Estimated by a model fitted to DFT

| crystal | space group | case | functional | remark | result |
|---|---|---|---|---|---|
| HfO2 | Pca21 | As on Hf's site next to Sr on Hf's site | ML-HSE06 | shallow levels aren't counted | transition level below conduction band (+1/-1) 4.89 eV |
| θ-Al₂O₃ | C2/m | Ge_Al-W_Al associate | ML-predicted HSE06 | shallow levels aren't counted | transition level below conduction band (+2/+1) 2.57 eV |
| β-SiC | - | Be_Si-Ca_Si associate | ML-estimated HSE06 | shallow levels aren't counted | transition level below conduction band (-1/-2) 0.95 eV |
| h-BN | - | C_N-Sn_B associate | ML-predicted HSE06 | shallow levels aren't counted | transition level below conduction band (0/-2) 0.67 eV |